Estimates for ideal, clean interfaces

formula	theory	remark	W_sep [J/m^2]
cubic CaS (100)/β-ZrMo₂O₈ (001) stack	estimated r²SCAN+rVV10	-	0.56
orthorhombic AuSn₄ (001)/tetragonal MgH₂ (110) stack	estimated r²SCAN+rVV10	this method failed a lab check: work of separation	0.49
cubic Fe (100)/anti-Ruddlesden-Popper Na₄OI₂ (001) stack	estimated r²SCAN+rVV10	this method failed a lab check: work of separation	0.36
Al (111) on top of Co-terminated CoSi (111)	estimated r²SCAN+rVV10	this method has passed no lab check, and failed one on pairs that react	2.69
cubic TbHg (110)/orthorhombic BaCO₃ (001) stack	estimated r²SCAN+rVV10	this method failed a lab check: work of separation	1.03
Pm-3m TaIr3(100) on Fd-3m HfW2(100)	estimated r²SCAN+rVV10	-	6.31
tetragonal CdSnP₂ (110)/rhombohedral RbDyS₂ (101̄4) stack	estimated r²SCAN+rVV10	-	0.63
I-4 Ti3Ge(101) on Cmcm Ta3N5(001)	estimated r²SCAN+rVV10	this method failed a lab check: work of separation	3.4
P-43m Cu3TaTe4(100) on R-3m KYS2(10-14)	estimated r²SCAN+rVV10	-	0.69
hexagonal Cr₂AlC (0001)/cubic Ca (111) stack	estimated r²SCAN+rVV10	-	2.49
Pm-3m PrMg(110) on P21/c Pb2O3(100)	estimated r²SCAN+rVV10	this method failed a lab check: work of separation	3.35
Pm-3m NbIr3(100) on Immm LiC(101)	estimated r²SCAN+rVV10	this method failed a lab check: work of separation	2.29
Pnnm RuAs2(101) on Imma Zn2SnO4(001) [spinel (100)]	estimated r²SCAN+rVV10	-	1.56
body-centered cubic Ra (110)/tetragonal LuPO₄ (100) stack	estimated r²SCAN+rVV10	this method failed a lab check: work of separation	0.58
rhombohedral LiPb (112̄0)/cubic GaSb (110) stack	estimated r²SCAN+rVV10	this method failed a lab check: work of separation	0.75
Fm-3m Cu(110) on Pmmn Ag3Sn(001)	estimated r²SCAN+rVV10	-	2.27
I4/m Ti5Se4(110) on Pm-3m TbMg(100)	estimated r²SCAN+rVV10	-	2
B2 TbZn (110)/trigonal Co₂AlSi₂ (011̄1) stack	estimated r²SCAN+rVV10	-	2.76
monoclinic Hf₂Te (001)/rhombohedral RbLuSe₂ (101̄4) stack	estimated r²SCAN+rVV10	this method failed a lab check: work of separation	0.52
orthorhombic Al₄CO₄ (010)/orthorhombic LaGaO₃ (110) stack	estimated r²SCAN+rVV10	-	2.63
3C-Ag (111)/tetragonal SrWO₄ (101) stack	estimated r²SCAN+rVV10	this method failed a lab check: work of separation	0.5
Pm-3m ScAl3(110) on P-6m2 LiPd(0001)	estimated r²SCAN+rVV10	-	3.36
Pbcn FeAl3Si2(001) on Fm-3m Ni(111)	estimated r²SCAN+rVV10	-	4.07
cubic YSe (100)/rhombohedral Ba₃Nb₂O₈ (011̄2) stack	estimated r²SCAN+rVV10	this method failed a lab check: work of separation	0.93